# Surrogate-model predictions for real and hypothetical materials (not calculations)

crystal  symmetry  functional  predicted E_gap [eV]
triclinic V2In4Sb3O15  P-1  ML-DD-r²SCANH with spin-orbit coupling  2.41